Machine-learning estimates, not calculations

rhombohedral LaAlO3 (R-3c), In on La's site next to Ta on La's site by ML-predicted HSE06 hybrid DFT (remark: shallow levels aren't counted) -> (+/0) donor level above the valence band 4.53 eV
A-type lanthanum oxide, Sr substitutional on La paired with a C substitutional on La by estimated HSE06 hybrid DFT (remark: shallow levels aren't counted) -> (4-/6-) transition level above the valence band 4.5 eV
cubic indium oxide, Zr substitutional on In paired with a Re substitutional on In by estimated HSE06 hybrid DFT (remark: shallow levels aren't counted) -> (5+/4+) transition level above the valence band 0.96 eV
h-boron nitride (P6<sub>3</sub>/mmc), Sb substitutional on B paired with a S substitutional on N by ML-estimated HSE06 hybrid DFT (remark: shallow levels aren't counted) -> (+/0) donor level above the valence band 3.42 eV
4H-silicon carbide (P6<sub>3</sub>mc), C vacancy defect paired with a Sn substitutional on C by ML-HSE06 hybrid DFT (remark: shallow levels aren't counted) -> (2+/0) transition level above the valence band 1.54 eV
magnesium oxide (MgO), interstitial Cu atom paired with a Mn substitutional on Mg by ML-predicted HSE06 hybrid DFT (remark: shallow levels aren't counted) -> (4+/3+) transition level above the valence band 0.77 eV
zinc oxide (ZnO), interstitial Fe atom paired with an Ag substitutional on Zn by estimated HSE06 hybrid DFT (remark: shallow levels aren't counted) -> (+/0) donor level above the valence band 1.94 eV
wurtzite GaN (P63mc), Sc on Ga's site next to Ta on Ga's site by ML-HSE06 hybrid DFT (remark: shallow levels aren't counted) -> (+/0) donor level above the valence band 2.97 eV
zinc-blende SiGe, interstitial Ni atom paired with a Ga substitutional on Si, atomically ordered alloy by estimated HSE06 hybrid DFT (remark: shallow levels aren't counted) -> (0/-) acceptor level above the valence band 0.44 eV
CaF2 (Fm-3m), In on Ca's site next to W on Ca's site by surrogate HSE06 hybrid DFT (remark: shallow levels aren't counted) -> (2-/3-) triple acceptor level above the valence band 9.21 eV
ZrSiO4 (I41/amd), Al on Zr's site next to Te on O's site by ML-estimated HSE06 hybrid DFT (remark: shallow levels aren't counted) -> (5+/3+) transition level above the valence band 0.34 eV
monoclinic IGZO (InGaZnO<sub>4</sub>) (P2/m), Fe substitutional on Ga paired with an Al substitutional on Ga, atomically ordered alloy by ML-estimated HSE06 hybrid DFT (remark: shallow levels aren't counted) -> (+/0) donor level above the valence band 0.35 eV
aluminum nitride (AlN), N vacancy defect paired with a La substitutional on Al by ML-HSE06 hybrid DFT (remark: shallow levels aren't counted) -> (2+/+) double donor level above the valence band 1.44 eV
monoclinic zirconia (P2<sub>1</sub>/c), O self-interstitial paired with a P substitutional on Zr by surrogate HSE06 hybrid DFT (remark: shallow levels aren't counted) -> (2+/+) double donor level above the valence band 1.03 eV
tetragonal strontium titanate (I4/mcm), interstitial Na atom paired with a Ga substitutional on Sr by ML-predicted HSE06 hybrid DFT (remark: shallow levels aren't counted) -> (2+/0) transition level above the valence band 3.16 eV
2H-MoS2 (P63/mmc), Al on Mo's site next to Nb on Mo's site by ML-HSE06 hybrid DFT (remark: shallow levels aren't counted) -> (-/2-) double acceptor level above the valence band 0.35 eV
zinc-blende GaAs (F-43m), F on As's site next to Nb on Ga's site by ML-estimated HSE06 hybrid DFT (remark: shallow levels aren't counted) -> (0/2-) transition level above the valence band 1.29 eV
rutile GeO2 (P42/mnm), As on Ge's site next to La on Ge's site by ML-HSE06 hybrid DFT (remark: shallow levels aren't counted) -> (+/0) donor level above the valence band 0.61 eV
β-Si3N4 (P63/m), B on Si's site next to Sn on Si's site by ML-predicted HSE06 hybrid DFT (remark: shallow levels aren't counted) -> (0/-) acceptor level above the valence band 0.9 eV
cadmium telluride (CdTe), interstitial vanadium atom paired with a F substitutional on Te by estimated HSE06 hybrid DFT (remark: shallow levels aren't counted) -> (2+/+) double donor level above the valence band 1.02 eV
corundum (alumina), interstitial F atom paired with a Ta substitutional on Al by ML-estimated HSE06 hybrid DFT (remark: shallow levels aren't counted) -> (0/-) acceptor level above the valence band 6.31 eV
silicon (Si), interstitial Ni atom paired with a substitutional Ag impurity by ML-HSE06 hybrid DFT (remark: shallow levels aren't counted) -> (+/0) donor level above the valence band 0.2 eV
cubic yttrium oxide (Ia-3), Sr substitutional on Y paired with a F substitutional on O by ML-HSE06 hybrid DFT (remark: shallow levels aren't counted) -> (+/0) donor level above the valence band 0.32 eV
cubic boron arsenide (F-43m), interstitial H atom paired with a P substitutional on B by estimated HSE06 hybrid DFT (remark: shallow levels aren't counted) -> (+/0) donor level above the valence band 1.61 eV